Machine-learning estimates, not calculations

| Compound | Method | Remark | Work of separation [J/m²] |
|---|---|---|---|
| tetragonal Pd4Se(001)/tetragonal WO3(001) stack | ML-predicted r²SCAN+rVV10 | this method failed a lab check: work of separation | 0.91 |
| hexagonal Pm(0001)/hexagonal La(0001) stack | ML-predicted r²SCAN+rVV10 | - | 2.03 |
| tetragonal Fe2B(001)/monoclinic InNbO4(010) stack | ML-predicted r²SCAN+rVV10 | this method failed a lab check: work of separation | 1.76 |
| rhombohedral LiPb(10-11)/orthorhombic MgTi2O5(110) stack | ML-predicted r²SCAN+rVV10 | this method failed a lab check: work of separation | 1.13 |